# Learned estimates of DFT results for materials that may not exist (not calculations)

We ran ML-r²SCAN with HSE06 band edges on Zn_Al in tetragonal GaAlAs₂ in P4̄m2 (in the growth that favours it most) (remark: further charges may be stable) and found that its formation energy with the Fermi level at midgap is -0.1 eV.
When Pb_Bi in hexagonal Li₅BiTe in P6₃/mmc is calculated with an ML model of the study of a defect (r²SCAN+rVV10, against HSE06's band edges) (remark: further charges may be stable), the defect formation energy at mid-gap under the most favorable growth conditions is 0.2 eV.